At the ML-DFT-r2SCAN level, RuRh₅Ga₆ (Immm, No. 71) shows a reflectance (λ = 450 nm) of 47.0 %.
According to ML-DFT-r2SCAN, Sr₂Rh₄AuZn₃ (P-4m2, No. 115) has a reflectance (λ = 450 nm) of 52.9 %.
At the ML-DFT-r2SCAN level, ThPd₈In₂ (C2/m, No. 12) shows a reflectance (λ = 450 nm) of 51.2 %.
At the ML-DFT-r2SCAN level, MgMn₃C₂ (P-3m1, No. 164) shows a reflectance (λ = 450 nm) of 43.2 %.
At the ML-DFT-r2SCAN level, Ti₃Hf₄TaN₈ (Cmmm, No. 65) shows a reflectance (λ = 450 nm) of 61.9 %.
At the ML-DFT-r2SCAN level, BaIr₃Pb₄O₁₅ (P-3m1, No. 164) shows a reflectance (λ = 450 nm) of 23.4 %.
At the ML-r2SCAN+rVV10 level, YZrAlGaBi₄ (P6/mmm, No. 191) shows a reflectance (λ = 450 nm) of 56.4 %.
According to ML-r2SCAN+rVV10, Mg₂ZrSnSe₂ (Pbam, No. 55) has a reflectance (λ = 450 nm) of 35.6 %.
According to ML-DFT-r2SCAN, La2HgSnO (R3m) has a reflectance (λ = 450 nm) of 45.7 %.
According to ML-DFT-r2SCAN, PuAl₃Ga₅B₂ (Fd-3m, No. 227) has a reflectance (λ = 450 nm) of 62.6 %.
According to ML-DFT-r2SCAN, Ca6La2Mg3Ni28Rh (Imm2) has a reflectance (λ = 450 nm) of 54.9 %.
At the ML-r2SCAN+rVV10 level, La₆Si₃TeIr₂ (C2/m, No. 12) shows a reflectance (λ = 450 nm) of 41.4 %.
At the ML-DFT-r2SCAN level, RhPdAl (C222₁, No. 20) shows a reflectance (λ = 450 nm) of 53.5 %.
At the ML-DFT-r2SCAN level, BaIn₅FeNi₅Pd (Cmcm, No. 63) shows a reflectance (λ = 450 nm) of 48.4 %.
At the ML-DFT-r2SCAN level, Mg₆RhNi (Pmm2, No. 25) shows a reflectance (λ = 450 nm) of 61.7 %.
According to ML-DFT-r2SCAN, WCr₂Ir (P4/mmm, No. 123) has a reflectance (λ = 450 nm) of 61.2 %.
At the ML-DFT-r2SCAN level, Sc₄Ti₂₀Co₃Ag₂Au₆ (P2₁/m, No. 11) shows a reflectance (λ = 450 nm) of 52.0 %.
According to ML-DFT-r2SCAN, Mg₃Sn₂Zn₂ (Cmmm, No. 65) has a reflectance (λ = 450 nm) of 75.3 %.
At the ML-DFT-r2SCAN level, ZrRu₂B₂ (I4/mmm, No. 139) shows a reflectance (λ = 450 nm) of 50.5 %.
According to ML-DFT-r2SCAN, MnCo3Ir2 (Cmmm) has a reflectance (λ = 450 nm) of 62.0 %.
At the ML-DFT-r2SCAN level, RuCu₂Al₄ (R-3m, No. 166) shows a reflectance (λ = 450 nm) of 49.0 %.
At the ML-DFT-r2SCAN level, Ba₅Hf₂₀Mg₅P₄N₆ (F-43m, No. 216) shows a reflectance (λ = 450 nm) of 44.7 %.
At the ML-DFT-r2SCAN level, Y₉Mg₃MnB₄O₁₂ (I-4, No. 82) shows a reflectance (λ = 450 nm) of 25.2 %.
At the ML-DFT-r2SCAN level, Au4InSiN2 (P-3m1) shows a reflectance (λ = 450 nm) of 47.7 %.